Surrogate-model predictions

ZnSe(111)B on SrF$_2$(111) by estimated r2SCAN+rVV10 -> work of separation 0.6 J/m²
Ti$_2$GaC(0001) on Cr$_2$O$_3$(01$\bar{1}$2) by estimated r2SCAN+rVV10 (remark: this method failed a lab check: work of separation) -> work of separation 4.5 J/m²
Cmc21 Rb2Se3(110) on P-3m1 CaMg2Sb2(0001) by estimated r2SCAN+rVV10 -> work of separation 0.4 J/m²
RuB$_2$(100) on NbPd$_3$(101) by estimated r2SCAN+rVV10 -> work of separation 5 J/m²
Mo$_5$Si$_3$(110) on Pt$_3$Si(110) by estimated r2SCAN+rVV10 -> work of separation 4.1 J/m²
NbAu$_2$(11$\bar{2}$0) on Si$_3$Ge(110) [diamond structure (100)] by estimated r2SCAN+rVV10 (remark: this method failed a lab check: work of separation) -> work of separation 2.9 J/m²
Si$_2$N$_2$O(110) covered by Ca(111) by estimated r2SCAN+rVV10 (remark: this method failed its lab check) -> work of separation 2.4 J/m²
PdF$_4$(110) on MgPSe$_3$(0001) by estimated r2SCAN+rVV10 -> work of separation 0.5 J/m²
P6/mmm ThNi2(0001) on P4/mmm NbIr(100) by estimated r2SCAN+rVV10 -> work of separation 4.8 J/m²
SrBi$_2$Ta$_2$O$_9$(110) on PdF$_4$(110) by estimated r2SCAN+rVV10 -> work of separation 1.9 J/m²
ErMg(110) on BaWO$_4$(112) by estimated r2SCAN+rVV10 (remark: this method failed a lab check: work of separation) -> work of separation 1.4 J/m²
BaMoO$_4$(001) on InGaAs$_2$(001) [zincblende (100)] by estimated r2SCAN+rVV10 -> work of separation 0.7 J/m²
RbTmS$_2$(0001) on cubic ZnS(110) by estimated r2SCAN+rVV10 -> work of separation 0.2 J/m²
Fm-3m LaSe(100) on Imma Zn2SnO4(100) [spinel (110)] by estimated r2SCAN+rVV10 (remark: this method failed a lab check: work of separation) -> work of separation 2.3 J/m²
CdTe(110) on V$_2$O$_5$(001) by estimated r2SCAN+rVV10 -> work of separation 0.4 J/m²
Pnma BeAl2O4(010) on P21/c NdPO4(010) by estimated r2SCAN+rVV10 -> work of separation 1.1 J/m²
ZnAl$_2$O$_4$(100) on cubic GeTe(100) by estimated r2SCAN+rVV10 -> work of separation 1.3 J/m²
Pm-3m RuAl(111) on Pmmn TaNi3(010) by estimated r2SCAN+rVV10 -> work of separation 5.7 J/m²
CoSi$_2$(110) covered by Mo(110) by estimated r2SCAN+rVV10 (remark: this method has passed no lab check, and failed one on pairs that react) -> work of separation 4.4 J/m²
V$_5$Si$_3$(101) on MoSi$_2$(101) by estimated r2SCAN+rVV10 -> work of separation 4 J/m²
Pm-3m HoMg(100) on P63/mmc Ru(0001) by estimated r2SCAN+rVV10 -> work of separation 3.6 J/m²
La(001) on Sr2TiO4(001) (K2NiF4 structure) by estimated r2SCAN+rVV10 (remark: this method failed a lab check: a work of adhesion's change between two substrates) -> work of separation 1.2 J/m²
BaS$_3$(100) on KLaTe$_2$(0001) by estimated r2SCAN+rVV10 -> work of separation 0.3 J/m²
Cu(111) on ZrW$_2$(111) by estimated r2SCAN+rVV10 -> work of separation 4.1 J/m²